Properties predicted by machine learning for known or invented materials:

Task: estimate the ML-r2SCAN+U result for Ca6Co5O15 (#5).
Answer: average electron effective mass 24 m0

Q: What does ML-r2SCAN give for Ta7V7MoPoO40 (#8)?
A: The average electron effective mass is 1.5 m0.